Values estimated by a neural network for known or invented materials (not first-principles results)

In0.25Ga0.75As0.75Sb0.25/GaAs1−xSbx (x = 0.75) interface, coherently strained to (110)-oriented Ge
functional: ML-HSE06 + SOC
remark: this method failed a lab check
valence band discontinuity ΔEv (positive if higher in In0.25Ga0.75As0.75Sb0.25): -0.41 eV

InxGa1−xAs (x = 0.5625)/Al0.625Ga0.375As0.75Sb0.25 interface, coherently strained to (001)-oriented GaAs
functional: ML-HSE06 + SOC
remark: this method failed a lab check
valence band discontinuity ΔEv (positive if higher in In0.5625Ga0.4375As): 0.09 eV